Estimated by a model fitted to DFT

Formula & Symmetry & Case & Theory & Result \\
\hline
ZrO2 & - & +6 state of the Cr interstitial, monoclinic & ML-estimated HSE06 & migration barrier 2.06 eV \\
polar orthorhombic HfO2 & - & one In atom in place of a host Hf atom immediately neighbouring substitutional Sr on the Hf site & ML-HSE06 & binding energy when E_F lies at the host's own trapped hole's level 0.11 eV \\
4H-SiC & P63mc & Zn on C's site next to interstitial N & ML-HSE06 & energy released by the reaction Zn_C(+1) + N_i(+2) → Zn_C–N_i(+3) 1.5 eV \\
wurtzite GaN & - & Cd at a Ga site paired with a Ti_Ga substitution & surrogate HSE06 & neutral-state association energy 3.05 eV \\
bulk hexagonal BN & - & Ca_B substitutional defect and interstitial H on neighbouring sites & ML-estimated HSE06 & stabilization energy of the pair in Ca_B(-1) + H_i(-1) → Ca_B–H_i(-2) -0.3 eV \\
bulk 2H-WS2 & - & Sn_W-F_i complex & ML-HSE06 & binding energy of the complex formed via Sn_W(-2) + F_i(-1) → Sn_W–F_i(-3) -0.83 eV \\
cubic GaAs & - & Ba on the Ga sublattice next to an extra Cl atom between lattice sites & ML-estimated HSE06 & energy lowering upon pairing, Ba_Ga(+1) + Cl_i(+1) → Ba_Ga–Cl_i(+2) 0.41 eV \\
diamond & - & Cr(i) carrying total charge +3 & ML-HSE06 & rate-limiting migration barrier 2.37 eV \\